These calculated values have been blurred a little, so none is exact.

Applied to interstitial Zn diffusion in bulk 2H-WSe2 (doubly positive), approximate r2SCAN gives the (0 0 1) in-plane migration barrier as 0.62 eV.
The migration barrier in all three dimensions that approximate HSE06 assigns to interstitial Na diffusion in diamond-cubic Ge (singly positive) is about 1.3 eV.
The migration barrier in all three dimensions obtained with approximate r2SCAN for Hf migration by the interstitial mechanism in CaF2 (Fm-3m, fluorite-type, charge +4) (remark: 3 of the search's elastic bands or relaxations gave no result, which could hide a lower path; In r2SCAN a form with the displaced host atom further from the guest, or the host further rearranged, lies up to 0.7 eV below the lowest compact form; The r2SCAN search in 324 sites also met a path whose top is at only about 2.3 eV) is 2.7 eV.
The approximate HSE06 functional places the migration barrier in all three dimensions for diffusion of the Zr_{In}-V_{In} complex in bixbyite In2O3 (doubly negative) at 3.1 eV.
System: Be migration by the vacancy mechanism in Al2O3 (R-3c, corundum, on Al's site, paired with a vacancy of Al, charge -4) (remark: The guest and the vacancy have formal charges of one sign, so they may repel, and be kept together only by the definition); functional: approximate r2SCAN; (0 0 1) in-plane migration barrier: about 2.4 eV.
For Hf migration by the interstitial mechanism in Ge (Fd-3m, diamond-cubic, charge +2, unpaired electrons: 2), approximate HSE06 gives the migration barrier in all three dimensions as 1.65 eV.
Approximate HSE06 puts the migration energy along [1 0 0] for interstitial Pt diffusion in ordered ferroelectric HfZrO4 (doubly positive) at about 2.4 eV.
